Surrogate-model predictions

Formula & Symmetry & Case & Functional & Remark & Result \\
\hline
4H-SiC & No. 186 & vanadium atom occupying a C lattice site paired with a Ge atom occupying a Si lattice site & surrogate HSE06 hybrid DFT & shallow levels aren't counted & transition level above valence band (+1/0) 1.91 eV \\
bixbyite In2O3 & Ia-3 & Be on In's site next to Si on In's site & ML-predicted HSE06 hybrid DFT & shallow levels aren't counted & transition level above valence band (+2/+1) 0.89 eV \\
GaN & - & Ni-Cd pair (Ni(i)–Cd(Ga)) & ML-HSE06 hybrid DFT & shallow levels aren't counted & transition level above valence band (+1/0) 1.36 eV \\
baddeleyite (ZrO2) & - & Cl-Si pair (Cl(i)–Si(O)) & ML-estimated HSE06 hybrid DFT & shallow levels aren't counted & transition level above valence band (0/-1) 3.39 eV \\
α-Al2O3 & No. 167 & vacancy-Nb pair (V(O)–Nb(Al)) & surrogate HSE06 hybrid DFT & shallow levels aren't counted & transition level above valence band (0/-1) 6.44 eV \\
zircon (ZrSiO4) & - & Na-Na pair (Na(i)–Na(Si)) & surrogate HSE06 hybrid DFT & shallow levels aren't counted & transition level above valence band (+2/+1) 0.73 eV \\
monoclinic ordered Hf0.5Zr0.5O2 & No. 7 & Zr-vacancy pair (Zr(i)–V(O)), compositionally ordered alloy & ML-predicted HSE06 hybrid DFT & shallow levels aren't counted & transition level above valence band (+1/0) 4.32 eV \\
monoclinic HfO2 & - & Ti-B pair (Ti(Hf)–B(Hf)) & ML-predicted HSE06 hybrid DFT & shallow levels aren't counted & transition level above valence band (-1/-2) 3.97 eV \\
C & Fd-3m & Zn on C's site next to interstitial C & ML-predicted HSE06 hybrid DFT & shallow levels aren't counted & transition level above valence band (+1/0) 2.16 eV \\
2H-WS2 & No. 194 & N-La pair (N(S)–La(W)) & surrogate HSE06 hybrid DFT & shallow levels aren't counted & transition level above valence band (0/-1) 0.6 eV \\
InP & - & Ti-Be pair (Ti(In)–Be(In)) & surrogate HSE06 hybrid DFT & shallow levels aren't counted & transition level above valence band (0/-1) 1.28 eV \\
β-Ga2O3 & No. 12 & Sc-S pair (Sc(Ga)–S(O)) & estimated HSE06 hybrid DFT & shallow levels aren't counted & transition level above valence band (+2/0) 1.65 eV \\
rutile SnO2 & - & Cr-Hf pair (Cr(i)–Hf(Sn)) & ML-HSE06 hybrid DFT & shallow levels aren't counted & transition level above valence band (+2/+1) 2.36 eV \\
alpha-quartz GeO2 & No. 152 & Sc-Li pair (Sc(Ge)–Li(Ge)) & surrogate HSE06 hybrid DFT & shallow levels aren't counted & transition level above valence band (-1/-2) 2.98 eV \\
beta-Si3N4 & - & As-As pair (As(Si)–As(Si)) & estimated HSE06 hybrid DFT & shallow levels aren't counted & transition level above valence band (+2/0) 2.64 eV \\
Si & - & Mn-C pair (Mn(i)–C(i)) & ML-estimated HSE06 hybrid DFT & shallow levels aren't counted & transition level above valence band (+1/0) 0.84 eV \\